Within ML-DFT (r2SCAN), SiOsSe (space group P21/c) is found to have an electronic permittivity by r2SCAN of 16.
Sr3Co2Os2O13 (space group Pmn21) was studied in ML-DFT (PBEsol), where its electronic permittivity equals 10.
Within ML-hybrid DFT (HSE06), Ga2ZnCaBa2Cl14 (space group C2/c) is found to have an electronic permittivity of 2.9.
Within ML-DFT (r2SCAN), CdHfO3 (cadmium hafnate) (space group R3c) is found to have an electronic permittivity by r2SCAN of 4.6.
Sb2Se3O10 (space group C2/c) was studied in ML-hybrid DFT (HSE06), where its electronic permittivity equals 3.5.
Within ML-hybrid DFT (HSE06), the bismuth niobium oxide Bi4Nb2O11 (space group P-1) is found to have an electronic permittivity of 5.5.
Within ML-hybrid DFT (HSE06), Ca2MgSn3O9 (space group Pmc21) is found to have an electronic permittivity of 3.6.
Within ML-hybrid DFT (HSE06), Ni3In4(NbO4)6 (space group P-1) is found to have an electronic permittivity of 4.8.
RaO (radium oxide) (space group Pm-3m) was studied in ML-hybrid DFT (HSE06), where its electronic permittivity equals 4.4.
Within ML-hybrid DFT (HSE06), the lithium strontium gold fluoride LiSrAuF6 (space group C2/c) is found to have an electronic permittivity of 2.3.
Within ML-hybrid DFT (HSE06), the magnesium tin silicide Mg6Sn2Si (space group Immm) is found to have an electronic permittivity of 14.
CaSnC2O6 (space group P-1) was studied in ML-DFT (r2SCAN), where its electronic permittivity by r2SCAN equals 3.3.
Within ML-hybrid DFT (HSE06), Ag2InScO4 (space group P-3m1) is found to have an electronic permittivity of 4.7.
Within ML-hybrid DFT (HSE06), SnAl10Mg2Sr7O26 (space group Fmm2) is found to have an electronic permittivity of 2.8.
Hf3TeO8 (space group P21/c) was studied in ML-hybrid DFT (HSE06), where its electronic permittivity equals 4.4.
SnZn4Ag8Si3Te8Se8 (space group C2) was studied in ML-DFT (r2SCAN), where its electronic permittivity by r2SCAN equals 9.